Neural-network predictions for real and hypothetical materials

Formula & Symmetry & Case & Method & Surface energy γ [J m⁻²] \\
\hline
SrIn2P2 & P4/nmm, tetragonal & (001)-oriented surface & ML-r2SCAN & 0.55 \\
BaAu2Bi4 & P42/mnm, tetragonal & (101)-oriented surface & ML-r²SCAN+rVV10 & 0.55 \\